Ba2CoCl6 (P21/c); ML-r2SCAN+U+rVV10 and HSE06; electronic permittivity: 3.09
Y2Hf3NbGeN9 (C2); ML-DFT-r2SCAN; electronic permittivity by r2SCAN: 8.7
Ba4CaF10 (I4/m); ML-DFT-HSE06; electronic permittivity: 2.20
SrRh(PO4)2 (C2/m); ML-DFT-HSE06; electronic permittivity: 3.90